Estimated by a model fitted to DFT

With ML-estimated r2SCAN+rVV10, we obtain for a cubic YZn(100)/tetragonal TaO<sub>2</sub>(100) junction a work of separation of 2.17 J/m². With ML-estimated r2SCAN+rVV10, we obtain for a rock-salt InTe(111)/rhombohedral MoB<sub>2</sub>(10-14) junction a work of separation of 1.44 J/m².